Rough figures, taken from calculations and perturbed at random

When Ge on Al's site next to Li on Al's site in wurtzite AlN is calculated with approximate HSE06, the depth of the +1/0 level below the CBM is 5.09 eV.
We ran approximate HSE06 on the N_O-Zn_i complex in B4 ZnO and found that its ε(+2/+1) above the valence band maximum is -0.12 eV.
When a nearest-neighbor pair of a Mg_Hf substitution and C replacing an O atom in polar orthorhombic HfO2 is calculated with approximate HSE06 (remark: the host may rearrange around Mg_Hf(0)), the binding energy in the neutral charge state is 5.04 eV.
We ran approximate HSE06 on Li interstitial in the +1 charge state in Al2O3 (θ-phase) and found that its diffusion barrier (along [0 1 0]) is 0.35 eV.